Rough figures, taken from calculations and perturbed at random.

At the approximate DFT-HSE06 level, the (0/1+) defect level above the top of the valence band for Mg on Hf's site next to N on O's site in monoclinic HfO2 (P21/c) is about 2.27 eV.
Modelling the O-S pair (OC–SC) in carbon (C) (Fd-3m) (remark: O_C–S_C(0) has rearranged away from the named sites) with approximate DFT-HSE06, one finds that the binding energy E_b (neutral pair from neutral constituents, > 0 is attractive) is about 6.0 eV.
Based on approximate HSE06 + spin-orbit coupling, the conduction band lineup (GaSb measured from InAs) for the InAs/GaSb heterojunction grown on InP0.6875Sb0.3125(001) is estimated at 1.3 eV.
Question: For substitutional Zn on Ge or Si sites at the Ge/Si0.25Ge0.75(001) interface (1.59 x 10^14 cm^-2) (remark: the alloy is an ordered stand-in), what is the energy to move the impurity from the Si0.25Ge0.75 interior to the germanium interior in approximate DFT-r2SCAN? Answer: -0.18 eV.
Using approximate DFT-r2SCAN, we find that the E_seg (from bulk Ge) for Al in place of Ge at the interface of GaAs on Ge(001) (1.55×10¹⁴ per cm²) is -0.8 eV.
Based on approximate DFT-r2SCAN, the upper bound to the energy barrier for migration in three dimensions for migration of the Cl_{O}–v_{O} pair in monoclinic zirconium oxide (P21/c, q = +1) (remark: At the highest saddle the closed shell isn't the lowest electronic state) is estimated at 2.76 eV.
